Estimated by a model fitted to DFT

Within surrogate HSE06, substitutional N on the O sublattice beside I in place of one O atom in HfO2 (Pca21) is found to have a binding energy (positive if they attract) (I_O(+1) + N_O(+1) → I_O–N_O(+2)) of 0.91 eV.